These calculated values have been blurred a little, so none is exact

Within approximate HSE06, aluminum hopping between interstitial positions in cuprite Cu₂O (space group Pn-3m, no. 224) (1+ charge state) (remark: The r2SCAN search in the smaller supercell gave a path whose top lies 0.6 eV above this path's highest saddle in that same cell; r2SCAN's barrier changed by +0.35 eV from the smaller supercell to the larger, so it may not be converged in the cell's size; In r2SCAN a form with the displaced host atom further from the guest, or the host further rearranged, lies up to 0.2 eV below the lowest compact form) is found to have a migration barrier (in all three dimensions) of 1.13 eV.
Within approximate HSE06, a defect pair of arsenic substituting for silicon and a carbon-on-silicon antisite defect in 4H-SiC is found to have a binding energy (positive if they attract) (Fermi level at the valence band's top) of 0.35 eV.
A defect pair of zirconium substituting for hafnium and a copper interstitial in monoclinic HfO₂ (space group P2₁/c, no. 14) was studied in approximate HSE06, where its binding energy (positive if they attract) (between neutral defects) equals 0.23 eV.
A defect pair of oxygen substituting for fluorine and a missing fluorine atom in fluorite CaF₂ was studied in approximate HSE06, where its binding energy (positive if they attract) (between neutral defects) equals 3.48 eV.
A defect pair of aluminum substituting for hafnium and tungsten substituting for hafnium in ordered Hf₀.₅Zr₀.₅O₂ (space group Pc, no. 7) (ordered alloy structure) was studied in approximate HSE06, where its binding energy (positive if they attract) (Al_Hf(-1) + W_Hf(-1) → Al_Hf–W_Hf(-2)) equals -0.07 eV.
A defect pair of a nitrogen-on-boron antisite defect and a missing boron atom in h-BN was studied in approximate HSE06 (remark: N_B–v_B(+2) may not be converged), where its transition level above valence band (+2/+1) equals 1.49 eV.
A defect pair of germanium substituting for aluminum and titanium substituting for aluminum in alpha-Al₂O₃ (space group R-3c, no. 167) was studied in approximate HSE06, where its transition level above valence band (+1/-1) equals 5.6 eV.
Within approximate HSE06, silicon hopping between interstitial positions in rhombohedral LaAlO₃ (space group R-3c, no. 167) (4+ charge state) (remark: r2SCAN's barrier changed by +0.31 eV from the smaller supercell to the larger, so it may not be converged in the cell's size) is found to have a migration barrier (in all three dimensions) of 1.1 eV.
Within approximate r²SCAN, cobalt hopping between interstitial positions in bixbyite Y₂O₃ (space group Ia-3, no. 206) (1+ charge state, unpaired electrons: 2) is found to have a migration barrier (in all three dimensions) of 0.62 eV.
Within approximate HSE06, a defect pair of aluminum substituting for indium and carbon substituting for oxygen in bixbyite In₂O₃ (remark: the host may rearrange around C_O(+4)) is found to have a binding energy (positive if they attract) (Al_In(0) + C_O(+4) → Al_In–C_O(+4)) of 1.05 eV.
Within approximate HSE06, a defect pair of cadmium substituting for gallium and zinc substituting for gallium in zincblende GaP (space group F-43m, no. 216) is found to have a binding energy (positive if they attract) (Cd_Ga(-1) + Zn_Ga(-1) + 2 h⁺ → Cd_Ga–Zn_Ga(0)) of 0.19 eV.
Within approximate HSE06, Se on S's site next to W on Mo's site in 2H-MoS2 (space group P63/mmc) is found to have a binding energy (positive if they attract) (Fermi level at mid-gap) of -0.2 eV.